# Learned estimates of DFT results for materials that may not exist

ML-r2SCAN+rVV10 run on ordered Hf0.5Ti0.5S3 [Pm] finished: ΔEf = -1.28 eV atom⁻¹
ML-DFT (r2SCAN) run on Zr–Al glass (71 at.% Zr and 29 at.% Al) (remark: a learned potential made the glass) finished: density ρ = 5.68 g/cc
ML-DFT (r2SCAN) run on HfU2CoSn [Imm2] (remark: without LO-TO splitting) finished: highest phonon wavenumber at q = 0 (without LO–TO splitting) = 191 1/cm
ML-DFT (r2SCAN) run on Ca2BiO2(SbO4) [Cmc21], neutral Bi vacancy, Bi-rich finished: defect formation enthalpy ΔHf = 6.27 eV
ML-DFT (r2SCAN) run on NaLi3TlFe3S6 [P3m1] finished: bulk modulus B = 39.6 GPa
ML-RPBE run on HoAl2 (111) [Cmcm] finished: N adsorption energy (RPBE) = -1.44 eV
ML-r2SCAN+U run on ScUF6 [P42/m] finished: effective hole mass = 31.6 m₀
ML-hybrid DFT (HSE06) run on Ge–Te–Se glass (28 at.% Ge, 8 at.% Te and 64 at.% Se) (remark: a learned potential made the glass) finished: estimated energy gap excluding band tails = 2.16 eV
ML-RPBE run on FeCa4Si2 (0001) [R-3m] finished: RPBE adsorption energy of CO = -0.82 eV
ML-DFT (r2SCAN) run on amorphous SiO2/HfO2 with an oxide layer of 50% La and 50% Th (remark: a learned potential made the glass; this method failed a lab check; the HfO2 is largely crystalline) finished: Vt shift = -0.515 V
ML-r2SCAN with HSE06's shift run on TaTiOx glass (Ta:Ti = 72:28) (remark: a learned potential made the glass; this method failed a lab check) finished: estimated optical band gap Eg from the Tauc plot = 4.37 eV
ML-DFT (r2SCAN) run on Sc2PdGa8 (113) [P4/mmm] finished: WF = 4.32 eV